Surrogate-model predictions for materials that may not exist (not simulated directly):

compound & symmetry & system & theory & remark & result \\
\hline
orthorhombic AlZn$_2$O$_2$N & Cmc2$_1$ & Al-site Mg (Mg$_{\mathrm{Al}}$) & ML-hybrid DFT (HSE06) & further charges may be stable & (0/1-) defect level below the bottom of the conduction band 2.0 eV \\
(02-21) rhombohedral IrAl$_3$O$_6$ surface & R3 & from the bulk band edges & ML-hybrid DFT (HSE06) & - & EA 2.3 eV \\
monoclinic CoErSi$_2$ & P2$_1$/m & - & ML-DFT (r2SCAN) & 4f moments left out & spin polarization at the Fermi level 6 % \\
orthorhombic GaZr$_3$O & Pmna & - & ML-DFT (r2SCAN) & - & ρ × λ (worst axis) 40 ×10⁻¹⁶ Ω m² \\
orthorhombic Ga$_2$InP$_3$ & Cmc2$_1$ & 300 K & ML-DFT (r2SCAN) & - & lattice thermal conductivity κ$_L$ for 100 nm grains 12 W/m·K \\
Fe$_{69}$Zr$_{18}$Co$_{13}$ metallic glass & - & - & ML-DFT (r2SCAN) & a learned potential made the glass & average distance between bonded atoms 2.69 Å \\
RbNdSe$_2$(10-14) covered by ScS(100) & - & - & ML-r2SCAN+rVV10 with HSE06 band edges & this method failed a lab check; 4f levels left out & hole injection barrier 2.2 eV \\
orthorhombic In$_4$CuIr & C222$_1$ & - & ML-DFT (r2SCAN) & - & estimated fundamental gap including spin–orbit effects 0.0 eV \\
cubic Ga$_{12}$AlLu$_4$Y$_{12}$Si$_3$ & Im-3 & - & ML-DFT (r2SCAN) & - & Fermi velocity v$_F$ (rms) 2.5 ×10⁵ m/s \\
monoclinic CsRbSc$_2$GePtS$_6$ & Cm & - & ML-r2SCAN+rVV10 & - & cohesive energy E$_c$ 4.7 eV/atom \\
orthorhombic ordered IrSn$_{0.5}$Ge$_{0.5}$ & Pmmn & - & ML-DFT (r2SCAN) & - & elastic constant C$_{11}$ 265 GPa \\
hexagonal AgPdU & P6$_3$/mmc & - & ML-DFT (r2SCAN) & - & Debye characteristic temperature 194 K \\
orthorhombic SnTlNaF$_4$ & Imma & - & ML-r2SCAN+rVV10 & - & estimated direct band gap with SOC 3.3 eV \\
triclinic Ga$_{27}$As$_{26}$P & P1 & interstitial As (As$_{\mathrm{i}}$), in the growth regime where the defect forms most readily & ML-r2SCAN with HSE06 band edges & further charges may be stable & formation energy E$_f$ of the defect with charge +2 for a Fermi level at the top of the valence band 3.2 eV \\
monoclinic Tl$_2$Zr$_3$Ca$_3$Cs$_4$O$_{18}$ & P2$_1$/c & - & ML-r2SCAN with spin–orbit coupling & - & valence-band spin-splitting coefficient α 0.000 eV Å \\
a-As$_{40}$Sb$_{26}$P$_{23}$Te$_{11}$ & - & - & ML-r2SCAN+rVV10 & a learned potential made the glass & average distance between bonded atoms 2.58 Å \\
orthorhombic MnTl$_2$BaS$_4$ & I222 & - & ML-DFT (r2SCAN) & - & vibrational Helmholtz energy A$_{vib}$ at 200 K -12 meV per atom \\
tetragonal GaPd$_2$Mg$_3$ & P4/mmm & - & ML-DFT (r2SCAN) & - & V/N 17 Å3/atom \\
tetragonal SnBi$_2$Ag$_2$ & P4/mbm & - & ML-DFT (r2SCAN) & - & V/N 26 Å3/atom \\
monoclinic Nb$_2$CrNaO$_7$ & P2$_1$/c & - & ML-r2SCAN+U & - & max. atomic-sphere spin moment m$_s$ 2.4 μ_B \\
Sn4I7Cl & P3m1 & - & ML-r2SCAN+rVV10 shifted to the HSE06 gap & - & zero-frequency electronic birefringence Δn(0) 0.08 \\
monoclinic ordered CaGe$_{0.5}$Si$_{0.5}$ & P2$_1$/c & - & ML-DFT (r2SCAN) & - & Fermi-level density of states 0.33 per eV per atom \\
ZnO(10-10) with a ThIr$_5$(0001) overlayer & - & - & ML-r2SCAN+rVV10 & - & interface dipole 0.0 eV \\
cubic SnNiSc & P-43m & - & ML-DFT (r2SCAN) & - & interband ε$_2$ at 3 eV 14 \\